A fitted model's guesses for possibly hypothetical materials:

compound, symmetry, theory, maximum thickness-shear electromechanical coupling coefficient k² [%]
hexagonal CdLuAsSe, "P63mc, #186", ML-r2SCAN+rVV10 and r2SCAN, 1.3
monoclinic Sc2K6Si5Te6Se6, "P21, #4", ML-r2SCAN+rVV10 and r2SCAN, 0.3
orthorhombic TiAg2SrS4, "I222, #23", ML-r2SCAN, 2.9
Hg2ZnBeTe4, I-42m, ML-r2SCAN+rVV10 and r2SCAN, 0.4